Surrogate-model predictions

Crystal  Theory  Remark  Work of separation W_sep [J/m^2]
Pr2O3(0001) (P-3m1)/MgTiO3(0001) (R-3) interface  ML-r²SCAN+rVV10  -  1.2
TiRu(111) (Pm-3m)/Cs(110) (Im-3m) interface  ML-r²SCAN+rVV10  -  1.1
YB6(110) (Pm-3m)/Ti3AlC(100) (Pm-3m) interface  ML-r²SCAN+rVV10  -  4.3
Co-terminated CoSi(111) with a Pd(111) overlayer  ML-r²SCAN+rVV10  this method has passed no lab check, and failed one on pairs that react  3.9